Formula  Theory  Remark  Formation energy per atom [eV atom⁻¹]
melt-quenched amorphous Si₀.₄₉Y₀.₂₃Al₀.₁₆Ti₀.₁₂O₁.₈₀₅  ML-r²SCAN+rVV10  a learned potential made the glass  -3.26